Estimates for ideal, clean interfaces

Ca(111) on Li-ended LiAlO2(101) (γ-LiAlO2 structure) was studied in ML-predicted r2SCAN+rVV10 (remark: this method failed a lab check: a work of adhesion's change between two substrates), where its reversible work per unit area to separate the interface into two free surfaces equals 0.72 J/m^2. TbHg(111) on top of La10Si8O3(10-10) was studied in ML-predicted r2SCAN+rVV10, where its work per unit area to separate the interface into two free surfaces equals 2 J/m^2. ZrRu(110) on top of rhombohedral Al2O3(0001) was studied in ML-predicted r2SCAN+rVV10 (remark: this method failed a lab check: work of separation), where its work per unit area to separate the interface into two free surfaces equals 2.07 J/m^2. Within ML-predicted r2SCAN+rVV10, Cd(10-10) on top of ErSb(100) is found to have a work per unit area to separate the interface into two free surfaces of 0.94 J/m^2. HfRu(100) on top of HoS(100) was studied in ML-predicted r2SCAN+rVV10, where its work per unit area to separate the interface into two free surfaces equals 2.58 J/m^2. AgMg(110) in contact with Li2SiO3(100) (lithium metasilicate structure) was studied in ML-predicted r2SCAN+rVV10 (remark: this method failed a lab check: a work of adhesion's change between two substrates), where its reversible work per unit area to separate the interface into two free surfaces equals 0.45 J/m^2. Within ML-predicted r2SCAN+rVV10, P4/mmm FePt(001) on Fm-3m NiSi2(110) is found to have a work per unit area to separate the interface into two free surfaces of 4.02 J/m^2. Within ML-predicted r2SCAN+rVV10, P-6m2 TaN(10-10) on Pnma Nb2C(100) is found to have a work per unit area to separate the interface into two free surfaces of 3.05 J/m^2. Pnma SrRuO3(100) on I41/amd Sn(100) was studied in ML-predicted r2SCAN+rVV10, where its work per unit area to separate the interface into two free surfaces equals 1.45 J/m^2. Within ML-predicted r2SCAN+rVV10, Pm-3m MgPd(100) on Pm-3m Ti3AlC(100) is found to have a work per unit area to separate the interface into two free surfaces of 3.54 J/m^2. Within ML-predicted r2SCAN+rVV10, SrPd5(10-10) on top of Ni3B(001) is found to have a work per unit area to separate the interface into two free surfaces of 4.39 J/m^2. Within ML-predicted r2SCAN+rVV10, P21/m TaSe3(001) on R-3m BaTiF6(01-12) (remark: this method failed a lab check: work of separation) is found to have a work per unit area to separate the interface into two free surfaces of 0.22 J/m^2.